# Machine-learning estimates for real and hypothetical materials (not first-principles results)

[an ML model of a learned potential] amorphous La20As20Se36Te24: dens. = 5.22 g/cm^3
[ML-DFT-r2SCAN] Cs₂SnTe₄ (Pnma), (101) slab: surface energy per unit area = 0.17 J m⁻²
[ML-r2SCAN+rVV10 with HSE06 band edges] IrO₂(110)–1L-ZrNCl interface (remark: this method failed a lab check): ΦBn = 1.24 eV
[ML-DFT-r2SCAN] ordered Ba₀.₄Ca₀.₆O (P3̄m1) (remark: without LO-TO splitting): highest-frequency Γ mode without LO–TO splitting = 493 cm-1
[ML-r2SCAN, quasi-harmonic to first order] Y₄Sc₂Ta₆Cr₃Ge₁₂ (C2/m): mean linear thermal expansion coefficient at 300 K from r2SCAN = 9.2 10⁻⁶/K
[ML-DFT-r2SCAN] RuBrF₃ (Cmmm) (remark: without LO-TO splitting): highest-frequency Γ mode without LO–TO splitting = 582 cm-1
[ML-r2SCAN+rVV10] a-Si₁₃C₅₃N₈H₂₆ (at.%, mass density 2.207 g cm⁻³) (remark: a learned potential made the glass): energy of formation from the elements = 0.10 eV per atom
[ML-DFT-r2SCAN] MoPt₂Si₃–ZnS(001) interface: interfacial energy = 1.16 J m⁻²